Estimated by a model fitted to DFT

Formula, Symmetry, Case, Method, Result
zinc-blende GaAs, -, substitutional Fe on the Ga site immediately neighbouring the Ag_Ga substitutional defect, surrogate HSE06, neutral complex dissociation energy 0.21 eV
HfZrO4, Pc, "Li_i defect next to P substituting for Hf, an ordered alloy", estimated HSE06, binding energy with the Fermi level at the host's own trapped hole's level 0.58 eV
monoclinic HfO2, -, Be_Hf-H_i pair, estimated HSE06, "energy lowering upon pairing, Be_Hf(-2) + H_i(+1) → Be_Hf–H_i(-1) 1.56 eV"
wurtzite GaN, -, nearest-neighbour pair of one Si atom in place of a host Ga atom and Mo at a site normally held by Ga, ML-estimated HSE06, binding energy for Mo_Ga(+1) + Si_Ga(+1) → Mo_Ga–Si_Ga(+2) -0.36 eV